Surrogate-model predictions

With ML-estimated HSE06, we obtain for a complex of the F vacancy and Mo on the Ca sublattice at nearest-neighbour separation in fluorite CaF2 an energy gain upon Mo_Ca(-2) + v_F(-1) → Mo_Ca–v_F(-3) of 0.96 eV.
With surrogate HSE06, we obtain for interstitial H next to the Ga_Al substitutional defect in zinc-blende AlAs a fixed-charge binding energy for Ga_Al(0) + H_i(+1) → Ga_Al–H_i(+1) of 0.13 eV.
With ML-predicted HSE06, we obtain for a complex of Ca on the Ga site and a F_O substitution in InGaZnO4 (space group P2/m) (an ordered alloy) an equilibrium binding energy at mid-gap of 0.78 eV.
With ML-estimated HSE06, we obtain for the C_La-Hf_La pair in hexagonal La2O3 (space group P-3m1) a binding energy of the +4 complex of 0.45 eV.
With estimated HSE06, we obtain for the Mo_Ga-K_i pair in zinc-blende GaAs a binding energy of the pair in charge state +2 of -0.1 eV.
With ML-HSE06, we obtain for a nearest-neighbor pair of Lu at a Si site and C replacing a N atom in β-Si3N4 a binding energy (positive if they attract) (Fermi level at mid-gap) of -1.05 eV.
With surrogate HSE06, we obtain for Si on O's site next to interstitial Cu in monoclinic HfO2 (space group P21/c) a complex binding energy, Si_O(+2) + Cu_i(+1) → Si_O–Cu_i(+3) of 0.54 eV.
With estimated HSE06, we obtain for one K atom in an interstitial position paired with a single Cr interstitial at nearest-neighbour distance in Si2N2O (space group Cmc21) a charge-conserving binding energy for Cr_i(+1) + K_i(+1) → Cr_i–K_i(+2) of -0.52 eV.
With surrogate r2SCAN, we obtain for Bi substituting C and migrating via a C vacancy carrying total charge +1 in SiC (space group F-43m) (3C) a migration barrier of 6.83 eV.
With estimated HSE06, we obtain for the first-neighbour pair formed by Y substituting for Cu and K at an interstitial site in cuprite (Cu2O) an association energy for Y_Cu(0) + K_i(+1) → Y_Cu–K_i(+1) of 0.15 eV.
Calculations on the Ti-on-W substitution in the first coordination shell of Ti at a site normally held by W in bulk 2H-WSe2 with ML-HSE06 (remark: shallow levels aren't counted) yield a position of the -2/-3 level above the VBM of 1.29 eV.
With ML-HSE06, we obtain for C occupying one S site adjacent to Ge at a site normally held by Mo in bulk 2H-MoS2 (remark: shallow levels aren't counted) a ε(-1/-2) referenced to the valence band edge of 0.92 eV.
With ML-estimated HSE06, we obtain for Zr on Al's site next to interstitial Co in wurtzite AlN (remark: shallow levels aren't counted) a +3/+2 charge-state transition energy above the VBM of 0.97 eV.
Calculations on a complex of substitutional gallium on the silicon sublattice and substitutional phosphorus on the oxygen sublattice in alpha-quartz SiO2 with surrogate HSE06 yield a binding energy (positive if they attract) (Ga_Si(+1) + P_O(+3) → Ga_Si–P_O(+4)) of 5.92 eV.
With surrogate HSE06, we obtain for the Be_Sn-Ga_Sn complex in rutile SnO2 a charge-neutral pair binding energy of 1.08 eV.
With ML-HSE06, we obtain for interstitial Au in charge state -1 in GaSb (space group F-43m) (zinc-blende) a migration enthalpy of 0.68 eV.